Machine-learning estimates for possibly hypothetical materials.

[ML-r2SCAN shifted to the HSE06 gap] CdIn2ZrO6 (R3): refractive index at long wavelengths = 2.03
[ML-DFT-r2SCAN] LiTaS3 (R-3): electron mass (along c) = 3.4 m_e
[ML-DFT-r2SCAN] BaSrSi2N4 (P-1), at 300 kelvin: isochoric heat capacity = 1.97 MJ/(m³ K)
[ML-r2SCAN+rVV10] Sc3InPbSe5 (R3m): reflectance (450 nm) = 40.7 %
[ML-r2SCAN+rVV10] C17H11CoAs3O4 (Pc): log moment slope with log volume = -0.02
[ML-DFT-r2SCAN] PtFeRhSn (F-43m): elastic constant (C12) = 181 GPa
[ML-r2SCAN+U] LaInFeSO6 (R3), at 300 kelvin: lattice thermal conductivity = 1.63 W/(m K)
[ML-DFT-r2SCAN] Pt2ZrIn (Fm-3m): vibrational free energy (1000 K) = -529 meV/atom